Formula & Theory & Remark & Schottky barrier height for electrons [eV] \\
\hline
PbI₂ monolayer supported on PtTe₂ & ML-r2SCAN+rVV10 with HSE06 band edges & this method failed a lab check & 0.13 \\
BiOI monolayer supported on CoSi₂(110) & ML-r2SCAN+rVV10 with HSE06 band edges & this method failed a lab check & -0.26 \\
monolayer GaTe on NiSi2(111) & ML-r2SCAN+rVV10 with HSE06 band edges & this method failed a lab check & 0.91 \\
monolayer antimonene on Ir(100) & ML-r2SCAN+rVV10 with HSE06 band edges & this method failed a lab check & 1.00 \\